crystal & space group & case & functional & remark & result \\
\hline
(021) LaGe surface & Cmcm & - & ML-DFT-r2SCAN & - & H adsorption energy (r2SCAN) -0.54 eV \\
V$_{3}$Rh/ZnTe(110) & - & - & ML-DFT-r2SCAN & - & energy per unit interface area 1.34 J m⁻² \\
(311) ordered TaAl$_{2}$Si$_{0.25}$Ge$_{0.75}$ surface & Cmmm & - & ML-DFT-r2SCAN & - & work function φ 4.32 eV \\
Sc$_{2}$BiO$_{5}$ & Pc & point defect C$_{O}$ & ML-DFT-HSE06 & further charges may be stable & transition level ε(1+/0) measured from the VBM 1.49 eV \\
pyrochlore Sn$_{2}$Lu$_{2}$O$_{7}$ & - & one lutetium and one tin atom with their lattice sites swapped, charge: 0 & ML-DFT-r2SCAN & - & formation energy of a close antisite pair 2.71 eV \\
monoclinic LaTaO$_{4}$(100) contacted by orthorhombic ZrGe$_{2}$(010) & - & - & ML-r²SCAN+rVV10 with HSE06 band edges & this method failed a lab check & E$_{c}$ − E$_{F}$ at the interface 0.38 eV \\
Pd & - & W in dilute solid solution & ML-DFT-r2SCAN & - & dissolution energy from the elemental solute -0.84 eV \\
Y3RuAl3Ge2 & P-62m & - & ML-DFT-r2SCAN & - & bulk modulus B$_{0}$ 99 GPa \\